Machine-learning estimates, not calculations

The 0 state of Sn interstitial in CaF2 [Fm-3m] (fluorite-type) was studied in ML-predicted r2SCAN, where its migration energy equals 0.89 eV.